Learned estimates of DFT results for possibly hypothetical materials

formula  symmetry  method  predicted min. direct gap [eV]
Cs2 H2 Te1  R-3m, no. 166  ML-HSE06 hybrid DFT  3.7